A fitted model's guesses for real and hypothetical materials:

| compound | symmetry | theory | lowest plasmon [eV] |
|---|---|---|---|
| Y2Pd3AgSi4 | R3m | ML-r2SCAN | 16 |